{"formula": "LiSi2As3(010) surface", "sg": "Cc", "xc": "ML-RPBE", "Ead of N using RPBE [eV]": 0.57}
{"formula": "AgIn2SbS2(001) surface", "sg": "I-4m2", "xc": "an ML model of the study of adsorption in HSE06+D4 (starting from r2SCAN+rVV10's structures)", "adsorption energy ΔE_S calculated with HSE06+D4 [eV]": 0.85}
{"formula": "Pd6AuHf(31-2) surface", "sg": "C2/m", "xc": "ML-RPBE", "adsorption energy of OH calculated with the RPBE functional [eV]": -0.39}
{"formula": "Sc3S4", "sg": "P63/m", "case": "(10-10) surface", "xc": "an ML model of the study of adsorption in HSE06+D4 (starting from r2SCAN's structures)", "adsorption energy ΔE_N calculated with HSE06+D4 [eV]": -1.50}
{"formula": "Cu5Pd6RhAu3(001) surface", "sg": "C2/m", "xc": "ML-RPBE", "Ead of Cl using RPBE [eV]": -0.26}
{"formula": "C8H7BrO(11-2) surface", "sg": "Cc", "xc": "ML-DFT (r2SCAN)", "r²SCAN ΔE_ads(H) [eV]": 0.47}
{"formula": "LiSrP(0001) surface", "sg": "P63/mmc", "xc": "ML-RPBE", "Ead of N using RPBE [eV]": 0.92}
{"formula": "ScRhSi(103) surface", "sg": "Pnma", "xc": "ML-RPBE", "Ead of H using RPBE [eV]": -0.62}
{"formula": "Tl2Na2ZrTe4", "sg": "C2/m", "case": "(001) surface", "xc": "ML-BEEF-vdW, on RPBE's structures", "ΔE_CO* (BEEF-vdW) [eV]": -0.18}
{"formula": "B2Ga3As3S3", "sg": "Pmm2", "case": "(010) surface", "xc": "ML-DFT (r2SCAN)", "r²SCAN adsorption energy of NH3 [eV]": -1.26}
{"formula": "CaNiIr6(111) surface", "sg": "Fm-3m", "xc": "an ML model of the study of adsorption in HSE06+D4 (starting from r2SCAN's structures)", "adsorption energy ΔE_N calculated with HSE06+D4 [eV]": -1.03}
{"formula": "Th2Ge3(011) surface", "sg": "Immm", "xc": "an ML model of the study of adsorption in HSE06+D4 (starting from r2SCAN's structures)", "adsorption energy ΔE_N calculated with HSE06+D4 [eV]": -1.32}
{"formula": "CeFe3Cu2(20-21) surface", "sg": "P6/mmm", "xc": "ML-RPBE", "Ead of H using RPBE [eV]": -0.68}
{"formula": "Gd2Ni2Sc(001) surface", "sg": "Immm", "xc": "ML-RPBE", "adsorption energy of OH calculated with the RPBE functional [eV]": -1.96}
{"formula": "Ba5GeTe5(010) surface", "sg": "C2/m", "xc": "ML-DFT (r2SCAN)", "r²SCAN adsorption energy of CO [eV]": -0.89}
{"formula": "ZrNb2Al4(101) surface", "sg": "I4/mmm", "xc": "ML-RPBE", "Ead of H using RPBE [eV]": -0.52}
{"formula": "CaCu2Zn10", "sg": "Fmmm", "case": "(110) surface", "xc": "ML-RPBE", "Ead of O using RPBE [eV]": -0.62}
{"formula": "RuCrSi(11-21) surface", "sg": "P-62m", "xc": "ML-DFT (r2SCAN)", "r²SCAN ΔE_ads(F) [eV]": -1.34}
{"formula": "Sc2SnS(10-14) surface", "sg": "R-3m", "xc": "an ML model of the study of adsorption in HSE06+D4 (starting from r2SCAN+rVV10's structures)", "adsorption energy ΔE_S calculated with HSE06+D4 [eV]": -1.66}
{"formula": "Pd2Cu2Al3", "sg": "R-3m", "case": "(21-31) surface", "xc": "ML-BEEF-vdW, on RPBE's structures", "ΔE_CO* (BEEF-vdW) [eV]": -0.65}
{"formula": "LiMn3S6", "sg": "P-3m1", "case": "(0001) surface", "xc": "ML-RPBE", "Ead of N using RPBE [eV]": 1.93}
{"formula": "AuScF2(10-10) surface", "sg": "P63/mmc", "xc": "an ML model of the study of adsorption in HSE06 (starting from r2SCAN's structures)", "adsorption energy E_ads of H2O calculated with the HSE06 hybrid functional [eV]": -0.71}
{"formula": "Zn2Ta2O7", "sg": "C2/c", "case": "(11-1) surface", "xc": "ML-DFT (r2SCAN)", "r²SCAN adsorption energy of NH3 [eV]": -1.36}
{"formula": "Al31Ta29O(001) surface", "sg": "Cm", "xc": "ML-RPBE", "Ead of H using RPBE [eV]": -0.37}